Q: What does ML-DFT-r2SCAN give for the interface between RuGa and ZnS(110)?
A: The energy per unit interface area is 1.0 J m-2.

Q: What does ML-DFT-r2SCAN give for the interface between Mg₃La and CdZnTe₂(001)?
A: The energy per unit interface area is -1.1 J m-2.

Q: What does ML-DFT-r2SCAN give for the interface between Rh₂Si and diamond(110)?
A: The energy per unit interface area is 4.3 J m-2.

Q: What does ML-DFT-r2SCAN give for the interface between CrB and GaAs(110)?
A: The energy per unit interface area is 2.2 J m-2.

Q: What does ML-DFT-r2SCAN give for the interface between ZrRuSi and Ge(111)?
A: The energy per unit interface area is 0.8 J m-2.

Task: estimate the ML-DFT-r2SCAN result for Mo2S3 on InAs(110).
Answer: energy per unit interface area 0.5 J m-2

Task: estimate the ML-DFT-r2SCAN result for the interface between ScNi and InP(110).
Answer: energy per unit interface area -1.1 J m-2

Task: estimate the ML-DFT-r2SCAN result for the interface between Er₅Ga₃ and GaAs(100).
Answer: energy per unit interface area -1.3 J m-2

Task: estimate the ML-DFT-r2SCAN result for TaNi2Ga on InAs(001).
Answer: energy per unit interface area 0.8 J m-2

Q: What does ML-DFT-r2SCAN give for ZrIr3 on InGaP2(001)?
A: The energy per unit interface area is 0.1 J m-2.

Task: estimate the ML-DFT-r2SCAN result for the interface between Y₅Si₃ and InP(100).
Answer: energy per unit interface area -1.2 J m-2

Task: estimate the ML-DFT-r2SCAN result for the interface between Ca₂N and GaSb(100).
Answer: energy per unit interface area -0.7 J m-2

Task: estimate the ML-DFT-r2SCAN result for TiNi2Ga on AlP(110).
Answer: energy per unit interface area 0.7 J m-2

Q: What does ML-DFT-r2SCAN give for the interface between TaB₂ and GaN(0001)?
A: The energy per unit interface area is 0.0 J m-2.

Task: estimate the ML-DFT-r2SCAN result for the interface between Ni₂In and Ge(100).
Answer: energy per unit interface area 0.1 J m-2

Q: What does ML-DFT-r2SCAN give for Y3Si5 on ZnSe(001)?
A: The energy per unit interface area is -0.6 J m-2.

Q: What does ML-DFT-r2SCAN give for the interface between HfC and ZnO(10-10)?
A: The energy per unit interface area is -1.8 J m-2.

Task: estimate the ML-DFT-r2SCAN result for the interface between VCoSi and InGaP₂(110).
Answer: energy per unit interface area 1.5 J m-2

Task: estimate the ML-DFT-r2SCAN result for ScCo on 3C-SiC(001).
Answer: energy per unit interface area 1.4 J m-2

Q: What does ML-DFT-r2SCAN give for the interface between V₃Pd and GaN(0001)?
A: The energy per unit interface area is 0.7 J m-2.

Q: What does ML-DFT-r2SCAN give for BeCu on AlGaN2(10-10)?
A: The energy per unit interface area is 0.7 J m-2.

Task: estimate the ML-DFT-r2SCAN result for LaZn4 on SiGe(110).
Answer: energy per unit interface area 0.4 J m-2

Q: What does ML-DFT-r2SCAN give for the interface between TiSi and InGaAs₂(001)?
A: The energy per unit interface area is 0.7 J m-2.

Task: estimate the ML-DFT-r2SCAN result for the interface between Ni and GaAs(100).
Answer: energy per unit interface area 0.9 J m-2